# Properties predicted by machine learning for possibly hypothetical materials (not first-principles results)

crystal & symmetry & system & functional & result \\
\hline
Ir3Zr2Ge3 & P63/mcm & (21-30) surface & ML-DFT (r2SCAN) & work function Φ 4.37 eV \\
Ba2Pd3O8 & R-3m, #166 & (01-12) face & an ML model of the study of adsorption in HSE06+D4 (starting from r2SCAN's structures) & energy of adsorption of CO from the D4-corrected HSE06 hybrid functional -1.58 eV \\
Y2ZrS5 & Pnma, #62 & (121) face, from the bulk band edges & ML-hybrid DFT (HSE06) & ionisation energy 6.09 eV \\
Mg3SbP & C2/m, #12 & - & ML-r2SCAN+rVV10 & estimated energy band gap 1.14 eV \\